Estimates for ideal, clean interfaces

[ML-estimated r²SCAN+rVV10] Pbcn W2C(010) on P4/mmm FeNi(001): work of separation = 5.1 J/m²
[ML-estimated r²SCAN+rVV10] hexagonal PdTe(101̄0) on top of orthorhombic HfGe₂(021): work of separation = 1.35 J/m²
[ML-estimated r²SCAN+rVV10] P63/mcm Y5Si3(10-10) on I41md TaP(001): work of separation = 3.49 J/m²
[ML-estimated r²SCAN+rVV10] orthorhombic FeAl₃Si₂(001) on top of orthorhombic BaAg₂(011): work of separation = 1.84 J/m²
[ML-estimated r²SCAN+rVV10] orthorhombic Ga(001) on top of trigonal Ti₃O(0001): work of separation = 3.43 J/m²
[ML-estimated r²SCAN+rVV10] Fm-3m GeTe(100) on I-42d CdSnAs2(110): work of separation = 0.71 J/m²
[ML-estimated r²SCAN+rVV10] orthorhombic PdGe(101) on top of cubic Ta(110): work of separation = 4.01 J/m²
[ML-estimated r²SCAN+rVV10] CuAl2-type Ta₂Si(101) with a V(110) overlayer (remark: this method has passed no lab check, and failed one on pairs that react): work of separation = 4.92 J/m²